# Values estimated by a neural network for known or invented materials (not calculations)

GeSe monolayer on a Pd(100) electrode / ML-r2SCAN+rVV10 with HSE06 band edges (remark: this method failed a lab check) / Schottky barrier to the conduction band: 0.84 eV